Machine-learning estimates, not calculations

Calculations on the +1 state of N interstitial in GeO2 (α-quartz) with ML-r2SCAN yield a long-range migration barrier of 1.38 eV. With ML-predicted r2SCAN, we obtain for interstitially diffusing Co [+1] in monoclinic ZrO2 a migration barrier of 2.93 eV. Calculations on Nb_C with a neighbouring V_C, q = +1 in 3C-SiC with surrogate r2SCAN yield a kinetic barrier to long-range diffusion of 6.24 eV.